Surrogate-model predictions

Q: What does estimated HSE06 give for Ga on C's site next to S on C's site in C (Fd-3m)?
A: The binding energy Eb ((Ga_C-S_C)^{-1} formed from Ga_C^{-1} + S_C^{0}, positive = bound) is 0.54 eV.

Task: estimate the estimated HSE06 result for the Al_Si–N_i complex in α-quartz SiO2 (P3221).
Answer: binding energy Eb (EF at the CBM, positive = bound) -1.11 eV

Q: What does ML-HSE06 give for the S_O–Li_i complex in MgO (Fm-3m) (remark: shallow levels aren't counted)?
A: The (+3/+1) level relative to the valence band maximum is 0.26 eV.

Task: estimate the surrogate HSE06 result for the Ba_Y–V_Y complex in cubic Y2O3 (remark: shallow levels aren't counted).
Answer: (-3/-4) level relative to the valence band maximum 2.25 eV

Task: estimate the estimated r²SCAN result for Se diffusing interstitially in Si3N4 (P63/m) (β-phase, net charge 0).
Answer: migration barrier 0.34 eV

Task: estimate the surrogate HSE06 result for the Ag_Hf–O_i complex in HfZrO4 (Pc) (atomically ordered alloy) (remark: shallow levels aren't counted).
Answer: (-3/-5) level relative to the valence band maximum 2.69 eV

Q: What does ML-HSE06 give for Be on Al's site next to C on O's site in α-Al2O3 (R-3c)?
A: The binding energy Eb ((Be_Al-C_O)^{+1} formed from Be_Al^{-1} + C_O^{+2}, positive = bound) is 2.03 eV.

Q: What does estimated HSE06 give for the Ta_Hf–Cr_i complex in monoclinic HfO2 (P21/c)?
A: The binding energy Eb ((Ta_Hf-Cr_i)^{+3} formed from Ta_Hf^{+1} + Cr_i^{+2}, positive = bound) is -0.29 eV.

Q: What does estimated HSE06 give for the Re_Ga–Zr_Ga complex in α-GaN (remark: shallow levels aren't counted)?
A: The (+2/+1) level relative to the valence band maximum is 2.01 eV.

Task: estimate the estimated HSE06 result for vacancy-assisted diffusion of substitutional Cl on O sites in ZrO2 (P42/nmc) (tetragonal, triply positive).
Answer: migration barrier 1.42 eV

Q: What does estimated HSE06 give for the S_Ge–Zn_Ge complex in diamond-cubic Ge?
A: The binding energy Eb ((S_Ge-Zn_Ge)^{0} formed from S_Ge^{+2} + Zn_Ge^{-2}, positive = bound) is 1.73 eV.

Q: What does ML-estimated HSE06 give for C on O's site next to P on Si's site in Si2N2O (Cmc21)?
A: The binding energy Eb ((C_O-P_Si)^{+1} formed from C_O^{0} + P_Si^{+1}, positive = bound) is 0.68 eV.

Q: What does estimated HSE06 give for the Al_Si–Ga_Si complex in diamond cubic Si (remark: shallow levels aren't counted)?
A: The (0/-1) level relative to the valence band maximum is 0.41 eV.

Q: What does estimated HSE06 give for the I_O–Ga_i complex in β-Ga2O3 (C2/m)?
A: The binding energy Eb ((I_O-Ga_i)^{+2} formed from I_O^{+1} + Ga_i^{+1}, positive = bound) is -0.22 eV.

Task: estimate the ML-estimated r²SCAN result for vacancy-assisted diffusion of substitutional La on B sites in BAs (F-43m) (zinc-blende, triply positive).
Answer: migration barrier 3.96 eV

Q: What does ML-estimated HSE06 give for the Ti_Al–Zn_Al complex in zinc blende AlAs (remark: shallow levels aren't counted)?
A: The (0/-1) level relative to the valence band maximum is 1.37 eV.

Q: What does ML-estimated HSE06 give for the P_Si–Be_i complex in zinc blende SiGe (atomically ordered alloy)?
A: The binding energy Eb (EF at the CBM, positive = bound) is 0.2 eV.

Task: estimate the ML-estimated HSE06 result for the Hf_Mo–C_i complex in molybdenite (MoS2) (P63/mmc).
Answer: binding energy Eb (EF at the VBM, positive = bound) 1.5 eV

Task: estimate the surrogate HSE06 result for the C_O–S_O complex in rhombohedral LaAlO3 (R-3c).
Answer: binding energy Eb ((C_O-S_O)^{+4} formed from C_O^{+4} + S_O^{0}, positive = bound) 1.2 eV

Q: What does surrogate HSE06 give for the Mn_Al–Ti_Al complex in wurtzite AlN (P63mc) (remark: shallow levels aren't counted)?
A: The (+1/0) level relative to the valence band maximum is 1.69 eV.

Q: What does estimated HSE06 give for the Sb_Sc–Sn_Sc complex in C-type Sc2O3 (remark: shallow levels aren't counted)?
A: The (+3/+1) level's depth below the conduction band minimum is 2.54 eV.

Task: estimate the ML-estimated HSE06 result for Na on Ga's site next to Ta on Ga's site in zinc-blende GaAs (F-43m) (remark: shallow levels aren't counted).
Answer: (0/-1) level's depth below the conduction band minimum 0.22 eV

Q: What does ML-HSE06 give for the Cu_Hf–Na_Si complex in hafnon (HfSiO4)?
A: The binding energy Eb (neutral pair from neutral constituents, positive = bound) is 2.7 eV.

Q: What does estimated HSE06 give for the Cd_Sn–In_Sn complex in α-SnO (P4/nmm) (remark: shallow levels aren't counted)?
A: The (0/-1) level relative to the valence band maximum is 0.12 eV.

Task: estimate the ML-predicted HSE06 result for Br diffusing interstitially in WS2 (P63/mmc) (bulk 2H, singly negative).
Answer: migration barrier 1.07 eV

Task: estimate the estimated HSE06 result for N on P's site next to Sn on Ga's site in zinc-blende GaP (F-43m).
Answer: binding energy Eb ((N_P-Sn_Ga)^{0} formed from N_P^{0} + Sn_Ga^{+1} + e⁻, positive = bound) 0.31 eV

Task: estimate the ML-HSE06 result for Cl on O's site next to Sc on Ti's site in rutile TiO2 (P42/mnm).
Answer: binding energy Eb (EF at midgap, positive = bound) 0.06 eV

Q: What does estimated HSE06 give for vacancy-assisted diffusion of substitutional P on O sites in La2O3 (P-3m1) (hexagonal, singly positive)?
A: The migration barrier is 1.56 eV.

Task: estimate the estimated HSE06 result for the Ca_In–Y_In complex in cubic In2O3.
Answer: binding energy Eb ((Ca_In-Y_In)^{-1} formed from Ca_In^{-1} + Y_In^{0}, positive = bound) 0.01 eV

Task: estimate the estimated HSE06 result for Nb diffusing interstitially in ZnSe (F-43m) (zinc-blende, doubly positive).
Answer: migration barrier 1.34 eV

Task: estimate the ML-estimated HSE06 result for the Sc_Si–Si_i complex in 4H-SiC (remark: shallow levels aren't counted).
Answer: (+1/0) level relative to the valence band maximum 2.51 eV

Q: What does surrogate HSE06 give for S on O's site next to interstitial H in rutile GeO2 (P42/mnm)?
A: The binding energy Eb ((S_O-H_i)^{+3} formed from S_O^{+2} + H_i^{+1}, positive = bound) is -0.42 eV.